Approximate values from a learned model for materials that may not exist (not first-principles results)

With ML-r2SCAN, we obtain for LaMoNi<sub>6</sub> in P-6m2 a compression modulus of 168 GPa.
Calculations on CoGe<sub>2</sub>Sr in Cmcm with ML-r2SCAN yield a compression modulus of 69 GPa.